# Surrogate-model predictions for known or invented materials (not calculations)

Calculations on Rb₂C₆S₄Cl₂·2H₂O [P2₁/c, #14] with ML-r2SCAN and r2SCAN+rVV10 yield an electronic dielectric constant of 3.1.
With ML-r²SCAN, we obtain for K3V(O2)4 [I-42m] a r2SCAN electronic dielectric constant of 2.8.
With ML-r²SCAN, we obtain for barium indium aluminum telluride (BaInAlTe₄) [I222, #23] a r2SCAN electronic dielectric constant of 7.0.
With ML-r²SCAN, we obtain for Pd₂SO₅ [I-42d, #122] an electronic dielectric constant of 5.5.
Calculations on titanium indium molybdenum oxide (Ti₅In₃Mo₃O₁₇) [C2/m, #12] with ML-HSE yield an electronic dielectric constant of 5.7.
With ML-r²SCAN, we obtain for calcium yttrium sulfide (CaY₂S₄) [P3, #143] a r2SCAN electronic dielectric constant of 5.9.
With ML-HSE, we obtain for Ho(SeO3)Cl [Pnma] an electronic dielectric constant of 3.0.
With ML-HSE, we obtain for MgFeSi₄O₁₀ [P4/ncc, #130] an electronic dielectric constant of 2.5.